Estimated by a model fitted to DFT

Compound; Symmetry; System; Method; Remark; Transition level above valence band (-1/-2) [eV]
α-quartz SiO2; P3221; Ga on Si's site next to Sn on Si's site; surrogate DFT-HSE06; shallow levels aren't counted; 7.29